Properties predicted by machine learning for real and hypothetical materials (not simulated directly)

Sc<sub>3</sub>NiGaS<sub>7</sub> in P6<sub>3</sub> by ML-r2SCAN shifted to the HSE06 gap => α<sub>dir</sub>(589 nm) 0 per μm
C<sub>17</sub>H<sub>15</sub>NTe<sub>3</sub> in P-1 by ML-r2SCAN+rVV10 shifted to the HSE06 gap => α<sub>dir</sub>(589 nm) 0 per μm
NbNaTe2 in P-6m2, no. 187 by ML-r2SCAN+rVV10 shifted to the HSE06 gap => α<sub>dir</sub>(589 nm) 34 per μm
Tl<sub>2</sub>GdI<sub>3</sub> in Immm by ML-r2SCAN+rVV10 shifted to the HSE06 gap => α<sub>dir</sub>(589 nm) 0 per μm
PdSnF<sub>6</sub> in R-3 by ML-r2SCAN shifted to the HSE06 gap => α<sub>dir</sub>(589 nm) 0 per μm
Sr<sub>2</sub>MgBr<sub>2</sub>ClF<sub>3</sub> in P-1 by ML-r2SCAN+rVV10 shifted to the HSE06 gap => α<sub>dir</sub>(589 nm) 0 per μm
Ba<sub>2</sub>Mg<sub>2</sub>P<sub>2</sub>O in P6<sub>3</sub>/mmc by ML-r2SCAN+rVV10 shifted to the HSE06 gap => α<sub>dir</sub>(589 nm) 0 per μm
Al<sub>3</sub>Cr<sub>2</sub>Ga<sub>3</sub>O<sub>12</sub> in F-43m by ML-r2SCAN+U shifted to the HSE06 gap => α<sub>dir</sub>(589 nm) 0 per μm